Surrogate-model predictions

According to ML-r2SCAN+rVV10, Pm-3m ScPt(110)/P-3m1 Ba3MgNb2O9(11-20) (remark: this method failed a lab check: work of separation) has a W_sep of 1.8 J/m2.